# Machine-learning estimates for possibly hypothetical materials (not calculations)

crystal; method; remark; valence offset (film less substrate) [eV]
cubic AgBr(100)/cubic Rb2PtCl6(110) heterostructure; ML-r²SCAN+rVV10 with HSE06 band edges; -; 1.96
F-43m CdS(111)A on R-3m RbHoS2(0001); ML-r²SCAN+rVV10 with HSE06 band edges; 4f levels left out; -0.86
orthorhombic Bi2GeO5(100)/orthorhombic SrBi2Ta2O9(110) heterostructure; ML-r²SCAN+rVV10 with HSE06 band edges; -; -0.10
monoclinic Zn3Mo2O9(10-2)/cubic InP(110) heterostructure; ML-r²SCAN+rVV10 with HSE06 band edges; -; -2.09
α-CaF2(111)/rhombohedral CuInO2(01-12) heterostructure; ML-r²SCAN+rVV10 with HSE06 band edges; -; -4.63
triclinic Te3SeO8(001)/hexagonal ZnO(10-10) heterostructure; ML-r²SCAN+rVV10 with HSE06 band edges; -; -0.31
tetragonal Ba2SnO4(001)/tetragonal SnO2(101) heterostructure; ML-r²SCAN+rVV10 with HSE06 band edges; -; 0.68
rhombohedral SmSI(0001)/orthorhombic Sc2S3(001) heterostructure; ML-r²SCAN+rVV10 with HSE06 band edges; 4f levels left out; -1.05